- AcSeBr (P21/c): ML-DFT-HSE06 α_el 13.3 Å³ per formula unit
- rhombohedral LiBiS2 (R-3m, rhombohedral): ML-r²SCAN shifted to the HSE06 gap with spin–orbit coupling refractive index for 589 nm light polarised normal to the c axis 4.05
- tetragonal NbIn2PO8 (P-4, tetragonal), tin-on-indium substitution: ML-r²SCAN with HSE06 band edges (remark: further charges may be stable) (+/0) donor level below the conduction band 0.73 eV
- amorphous B9Fe69Hf22: ML-DFT-r2SCAN (remark: a learned potential made the glass) mean bond length ⟨d⟩ 2.655 angstrom
- LaRu2P2 (I4/mmm), (103) surface: ML-DFT-r2SCAN tensile surface stress τ averaged over in-plane directions 1.41 N/m
- P42/nmc HfO2 (101) on Fm-3m LaP (100): ML-r²SCAN+rVV10 interfacial dipole 0.61 eV
- Cd2SnGeP4 (I-4), S on P's site, in the growth that favours it most: ML-r²SCAN with HSE06 band edges (remark: further charges may be stable) defect formation energy at the valence band maximum (q = 0) 1.31 eV
- triclinic V2PbC9S2O2F4 (P-1, triclinic): ML-DFT-r2SCAN band gap E_g neglecting spin-orbit coupling (r2SCAN) 1.08 eV
- monoclinic HgSbS2Br (C2/m, monoclinic), at T = 300 K: ML-r²SCAN+rVV10 frequency below which phonons contribute 90% of κ_L 124 cm-1
- monoclinic Ge2WO5 (Cc, monoclinic): ML-DFT-r2SCAN ω_LO,max at Γ 933 cm-1
- Li8Fe2O7 (P21/c): ML-r²SCAN+U volume per atom 9.43 Å3/atom
- tetragonal CoCu2Al3 (P4/mmm, tetragonal): ML-DFT-r2SCAN 450 nm reflectance 56.7 %